Values estimated by a neural network:

Calculations on the Li2CaSi(010) surface in Pmmn with ML-r²SCAN yield an IP of 2.82 eV.
With ML-HSE, we obtain for Pb4Ho3DyO14 in R-3m (remark: 4f levels left out) an estimated energy gap of 2.37 eV.
Calculations on Al3Sb on amorphous HfO2 with ML-r²SCAN (remark: a learned potential made the glass) yield an unrelaxed work of separation of 1.81 J/m².
Calculations on a vacant yttrium site in Y2O3 in I-42d (in the growth that favours it most) with ML-r²SCAN with HSE06 band edges (remark: further charges may be stable) yield a defect formation energy at mid-gap of 1.20 eV.
With ML-HSE, we obtain for GdLaSiO4Te in Pbcm an estimated energy gap of 2.88 eV.
With ML-r²SCAN, we obtain for a single Pd ↔ Ni site swap in LaPd2Ni2 in I4/mmm (charge: 0) an E_f (close antisite pair) of 0.12 eV.
With ML-r²SCAN, we obtain for the Pd3F11(001) surface in P2_1/c a surface energy γ of 0.39 J/m².
Calculations on non-crystalline Mg0.49Al0.39Si0.12O1.32 with an ML model of a learned potential yield a dens. of 2.83 g/cm3.